Machine-learning estimates, not calculations

compound	symmetry	case	method	result
baddeleyite-type HfO2	-	single Be atom replacing Hf and the Nb-on-Hf substitution on neighbouring sites	surrogate HSE06	fixed-charge binding energy (q = -1) 0.78 eV
cubic ZnTe	-	Fe occupying one Zn site with the In_Zn substitutional defect as its nearest neighbour	ML-predicted HSE06	binding energy for Fe_Zn(0) + In_Zn(+1) → Fe_Zn–In_Zn(+1) 0.11 eV
rutile SnO2	P42/mnm	nearest-neighbor pair of a H_i interstitial and substitutional Hf on the Sn sublattice	estimated HSE06	charge-neutral pair binding energy 0.15 eV
silicon	-	H at an interstitial site and the Co interstitial on neighbouring sites	estimated HSE06	fixed-charge binding energy (q = 0) 1.27 eV
cubic Sc2O3	Ia-3	nearest-neighbor pair of a Fe_i interstitial and an extra, interstitial Co atom	ML-predicted HSE06	binding energy for E_F pinned at mid-gap 0 eV
diamond	-	Pt on C's site next to interstitial N	estimated HSE06	defect-pair binding energy for Pt_C(-1) + N_i(-1) → Pt_C–N_i(-2) 1.66 eV
wurtzite GaN	-	nearest-neighbor pair of a Co_i interstitial and a Si_Ga substitution	surrogate HSE06	binding energy (positive if they attract) (Si_Ga(+1) + Co_i(+2) → Si_Ga–Co_i(+3)) -1.09 eV
3C-SiC	F-43m	single K interstitial next to C on the Si sublattice	ML-estimated HSE06	stabilization energy of the pair in C_Si(0) + K_i(+1) → C_Si–K_i(+1) 0.41 eV
zinc-blende SiGe	-	substitutional Se on the Ge site with Sn at a site normally held by Ge as its nearest neighbour, an ordered alloy	surrogate HSE06	complex binding energy for total charge +2 0.05 eV
θ-Al2O3	-	single Hf atom replacing Al immediately neighbouring a single Be atom replacing Al	estimated HSE06	binding energy (positive if they attract) (Be_Al(0) + Hf_Al(+1) → Be_Al–Hf_Al(+1)) 0.19 eV
HfZrO4	Pc	Be on Zr's site next to Ca on Zr's site, an ordered alloy	estimated HSE06	binding energy (positive if they attract) (Be_Zr(+1) + Ca_Zr(0) → Be_Zr–Ca_Zr(+1)) 1.6 eV
β-Si3N4	-	As_Si-Br_N pair	surrogate HSE06	binding energy (positive if they attract) (As_Si(-1) + Br_N(-1) → As_Si–Br_N(-2)) 2.35 eV